According to ML-r2SCAN, Co3Al2S2(21-1) surface (P2/m) has a work function Φ of 4.73 eV.
According to ML-PBEsol, MgNbZn4(010) surface (Cmc21) has a work function Φ of 4.06 eV.